amorphous N56Ti44 oxynitride with 19% N
functional: ML-r2SCAN+rVV10
remark: a learned potential made the glass
volumetric mass density: 3.71 g/cm3

a-Te₀.₃₅Si₀.₃₂S₀.₁₈Ge₀.₁₅
functional: ML-r2SCAN+rVV10
remark: a learned potential made the glass
volumetric mass density: 3.85 g/cm3

amorphous lutetium silicon oxynitride (Lu₀.₆₇Si₀.₃₃O₀.₆₆₆N₀.₆₆₆)
functional: ML-r2SCAN+rVV10
remark: a learned potential made the glass
volumetric mass density: 7.68 g/cm3

a-Al₀.₅₂Zr₀.₃₁Si₀.₁₇O₁.₇₄
functional: ML-r2SCAN+rVV10
remark: a learned potential made the glass
volumetric mass density: 3.82 g/cm3

a-Ti₀.₆₁Ge₀.₂₃Ta₀.₁₆O₂.₀₈
functional: ML-r2SCAN+rVV10
remark: a learned potential made the glass
volumetric mass density: 4.69 g/cm3

amorphous Ta53Ti32Nb15 oxide
functional: ML-r2SCAN+rVV10
remark: a learned potential made the glass
volumetric mass density: 6.10 g/cm3

a-O₀.₈₇Ge₀.₁₃
functional: ML-r2SCAN+rVV10
remark: a learned potential made the glass
volumetric mass density: 3.59 g/cm3

amorphous Al40Te26Se34
functional: ML-r2SCAN+rVV10
remark: a learned potential made the glass
volumetric mass density: 4.22 g/cm3

amorphous Au₀.₇₄B₀.₂₁C₀.₀₅ alloy
functional: ML-r²SCAN
remark: a learned potential made the glass
volumetric mass density: 13.50 g/cm3

amorphous scandium hafnium oxynitride (Sc₀.₅₉Hf₀.₄₁O₀.₆₀₂N₀.₇₃₅)
functional: ML-r2SCAN+rVV10
remark: a learned potential made the glass
volumetric mass density: 6.62 g/cm3

a-Ti₀.₄₂Hf₀.₃Nb₀.₂₈O₂.₁₄
functional: ML-r2SCAN+rVV10
remark: a learned potential made the glass
volumetric mass density: 5.74 g/cm3

a-Nb₀.₈₉Sc₀.₁₁Ox
functional: ML-r2SCAN+rVV10
remark: a learned potential made the glass
volumetric mass density: 4.21 g/cm3

a-B₀.₆₁Y₀.₂₆Si₀.₁₃O₁.₅₇
functional: ML-r2SCAN+rVV10
remark: a learned potential made the glass
volumetric mass density: 3.15 g/cm3

amorphous Co₀.₈Fe₀.₁₁B₀.₀₉ alloy
functional: ML-r²SCAN
remark: a learned potential made the glass
volumetric mass density: 8.52 g/cm3

a-Se₀.₅Sb₀.₂₈Al₀.₂₂
functional: ML-r2SCAN+rVV10
remark: a learned potential made the glass
volumetric mass density: 4.66 g/cm3

amorphous Si52Mg48 oxynitride with 69% N
functional: ML-r2SCAN+rVV10
remark: a learned potential made the glass
volumetric mass density: 2.93 g/cm3

amorphous Hf72Si28 oxide
functional: ML-r2SCAN+rVV10
remark: a learned potential made the glass
volumetric mass density: 7.37 g/cm3

amorphous boron aluminum oxynitride (B₀.₅Al₀.₅O₁.₂₈₆N₀.₁₄₃)
functional: ML-r2SCAN+rVV10
remark: a learned potential made the glass
volumetric mass density: 2.55 g/cm3

amorphous Si59Y37Al4 oxynitride with 25% N
functional: ML-r2SCAN+rVV10
remark: a learned potential made the glass
volumetric mass density: 3.73 g/cm3

a-Sn₀.₈₄Al₀.₁₆Ox
functional: ML-r2SCAN+rVV10
remark: a learned potential made the glass
volumetric mass density: 6.20 g/cm3

amorphous Co₀.₈₃Zr₀.₁₁Si₀.₀₆ alloy
functional: ML-r²SCAN
remark: a learned potential made the glass
volumetric mass density: 8.30 g/cm3

a-Te₀.₇₁Ga₀.₂₂Hf₀.₀₇
functional: ML-r2SCAN+rVV10
remark: a learned potential made the glass
volumetric mass density: 5.67 g/cm3

a-Se₀.₃₉Te₀.₃₁K₀.₃
functional: ML-r2SCAN+rVV10
remark: a learned potential made the glass
volumetric mass density: 4.61 g/cm3

a-S₀.₇₆Sb₀.₂Ta₀.₀₄
functional: ML-r2SCAN+rVV10
remark: a learned potential made the glass
volumetric mass density: 3.31 g/cm3

amorphous Sn40Al40In13W7 oxide
functional: ML-r2SCAN+rVV10
remark: a learned potential made the glass
volumetric mass density: 5.61 g/cm3

amorphous silicon yttrium oxynitride (Si₀.₇₃Y₀.₂₇O₀.₂₉₅N₁.₀₄₇)
functional: ML-r2SCAN+rVV10
remark: a learned potential made the glass
volumetric mass density: 3.69 g/cm3

a-Si₀.₆₅Al₀.₂₁Zn₀.₁₄O₁.₇₆
functional: ML-r2SCAN+rVV10
remark: a learned potential made the glass
volumetric mass density: 2.64 g/cm3

amorphous silicon aluminum zirconium magnesium oxynitride (Si₀.₅Al₀.₂₆Zr₀.₁₅Mg₀.₀₉O₀.₉₀₉N₀.₅₈₁)
functional: ML-r2SCAN+rVV10
remark: a learned potential made the glass
volumetric mass density: 3.34 g/cm3

a-Te₀.₆₁Sb₀.₃₁Ga₀.₀₈
functional: ML-r2SCAN+rVV10
remark: a learned potential made the glass
volumetric mass density: 5.73 g/cm3

amorphous H51Al49 oxide
functional: ML-r2SCAN+rVV10
remark: a learned potential made the glass
volumetric mass density: 2.89 g/cm3

amorphous silicon germanium boron tellurium oxynitride (Si₀.₆₂Ge₀.₁₆B₀.₁₃Te₀.₀₉O₁.₃₆N₀.₃₈₄)
functional: ML-r2SCAN+rVV10
remark: a learned potential made the glass
volumetric mass density: 2.95 g/cm3

amorphous Si65Ti22Ge13 oxide
functional: ML-r2SCAN+rVV10
remark: a learned potential made the glass
volumetric mass density: 2.62 g/cm3